Surrogate-model predictions

At the ML-HSE06 level, a nearest-neighbor pair of interstitial O and Se substituting for O in ferroelectric orthorhombic HfO2 (remark: shallow levels aren't counted) shows a +2/0 charge-state transition energy above the VBM of 2.13 eV.